formula	theory	remark	Schottky barrier Φn [eV]
WIr3 on Ge(111)	ML-r2SCAN with HSE06 band edges	this method failed a lab check	0.6
silicon (001)/ZrGa2 interface, with Pt segregation	ML-r2SCAN with HSE06 band edges	this method failed a lab check	0.4
H-terminated diamond (001)/IrGe interface	ML-r2SCAN with HSE06 band edges	this method failed a lab check	4.9
silicon (001)/ScCu2Ga interface, with N segregation	ML-r2SCAN with HSE06 band edges	this method failed a lab check	0.2